Estimates, from a fitted model

# ML-estimated bandgap [eV]; ML-estimated volume per atom [Å³]
AgAl0.76In0.24Te2 = 1.8, 30
Ca₄Ge₃S₉Cl₂ = 3.0, 24
Sb1.9As0.1Te3 = 0.31, 32
ordered Mg₁.₅Zn₁.₅As₂ = 1.3, 21
Hf₆CrHg₈PO₂₄ = 3.2, 13.8
SrPr2CuO5 = 2.0, 14.2
Cs4MnPb3Br12 = 2.6, 37
Gd₃TaZn₂W₂O₁₅ = 3.8, 12.2
AlSbTe = 1.2, 29
CuMnCr₄O₈ = 2.0, 10.5
Na₃Ga₃Ge₇Se₂₀ = 2.4, 26
DyBiAsBrO₄ = 2.4, 16.3
CsBiTe₂ (P2₁/c) = 0.49, 41
CsAlTe₂ = 2.8, 40
Na₀.₉₈K₀.₀₂CuNiS₃ (Cmcm) = 0.71, 17.8
Li₂La₂Nb₂O₉ = 4.1, 12.7
Na₂SrGe₃Se₂S₄ = 2.3, 25
Mn₀.₂Ti₀.₈O₂ = 2.4, 10.7
GaAs₀.₉₂Bi₀.₀₈ = 0.9, 23
AgZnAs = 0.43, 18.6
La₂Fe₀.₉₂Zn₀.₀₈NiO₆ = 1.0, 11.7
PrTaO₄ = 4.4, 13.4
YAgS₂ = 2.6, 23
Cs2HgGe3OsSe10 = 1.7, 30
CdH12C4O2Br4F4 = 4.3, 13.5
GeS₀.₉Se₀.₁ = 1.5, 21
Zn0.67Ca0.33O = 3.9, 13.1
Rb14BaCr2Si4O22 = 2.7, 19.2
Gd₂HfCo₂O₈ = 2.0, 11.5
Sb₂O₄.₈Te₀.₂ = 3.6, 13.3
Os₀.₂₃Ru₀.₇₇AsS = 1.1, 16.1
ZnAsSe₃ = 1.8, 24